These calculated values have been blurred a little, so none is exact.

If approximate DFT-HSE06 is used for the Ti_Hf–v_Hf pair in ferroelectric orthorhombic hafnia (remark: Ti_Hf–v_Hf(-6) may not be converged; Ti_Hf–v_Hf can rearrange into a lower defect; v_Hf(-4) may not be converged; v_Hf can rearrange into a lower defect), the resulting pair binding energy (positive = bound) for Ti_Hf′′ + v_Hf′′′′ → (Ti_Hf-v_Hf)′′′′′′ is about -0.99 eV.
We report the approximate DFT-r2SCAN (-/3-) CTL above the VBM for the Ga_In–v_In pair in bixbyite indium(III) oxide as about 2.1 eV.
Result for AlAs/In0.4375Al0.5625P on GaAs(110), approximate HSE06+SOC level, band offset VBM(AlAs) − VBM(In0.4375Al0.5625P): about 0.2 eV.
If you need the n-SBH change for the Sb-doped a-Ti0.50Si0.50/Si contact (sample 14, dopant on Si site 4 in plane 3, with 4 Si neighbors), approximate HSE06 (VASP, unrelaxed) gives about -0.4 eV.
Here the ΔE for solute transfer (bulk GaAs → bulk In0.5Ga0.5P) for the copper interstitial at the interface between In0.5Ga0.5P and the GaAs(001) substrate (1.56×10¹⁴ per cm²) is given by approximate DFT-HSE06 as -0.22 eV.
The partitioning energy (bulk Ge minus bulk Si0.25Ge0.75) obtained with approximate DFT-r2SCAN for the Li interstitial at the interface between the Ge layer and the underlying Si0.25Ge0.75(001) (1.59×10¹⁴ per cm²) (remark: the alloy is an ordered stand-in) is -0.02 eV.
Note that the approximate r²SCAN+rVV10 with HSE06 band edges band offset VBM(MoSe2) − VBM(LaOCl) for LaOCl on MoSe2 (remark: this method failed a lab check: barrier for holes) is about 2.6 eV.
The metastable (4+/3+) CTL above the VBM for C on O's site next to Ti on Zr's site in monoclinic ZrO2 (P21/c), according to approximate DFT-r2SCAN, is 2.53 eV.
The predicted Schottky barrier to the valence band for CaSi on CdZnTe2(001) (remark: this method failed a lab check: a barrier's change between two contacts on one III–V crystal; this method failed a lab check: a barrier's change between two nitrides or other such compounds on Si or Ge), using approximate r²SCAN with HSE06 band edges, is about 2.00 eV.
When the C_O–La_Al pair in corundum (aluminum oxide) (remark: C_O–La_Al(+6) may not be converged; C_O–La_Al(+4) may not be converged; the host may rearrange around C_O–La_Al(+4); the host may rearrange around C_O–La_Al(+6)) is treated with approximate DFT-HSE06, the (6+/4+) CTL above the VBM is 1.67 eV.
For the Si0.75Ge0.25/Si(001) heterointerface (remark: the alloy is an ordered stand-in), approximate DFT-HSE06 gives the band offset VBM(Si0.75Ge0.25) − VBM(Si) as 0.25 eV.
The value we adopt for the approximate DFT-HSE06 pair binding energy (positive = bound) for neutral pair from neutral constituents of C on O's site next to Sr on Hf's site in monoclinic HfO2 (P21/c) (remark: the host may rearrange around Sr_Hf(0)) is 4.79 eV.
In the approximate DFT-r2SCAN description of Fe migration by the vacancy mechanism in Al2O3 (C2/m, θ-phase, on Al's site, paired with a vacancy of Al, charge -3, unpaired electrons: 5), the upper bound on the migration barrier in the (1 0 0) plane is 3.22 eV.
In approximate r²SCAN+rVV10 with HSE06 band edges, the band offset VBM(Au2O3) − VBM(PbTiO3) associated with Au2O3(110) on a tetragonal PbTiO3(100) substrate is -1.27 eV.
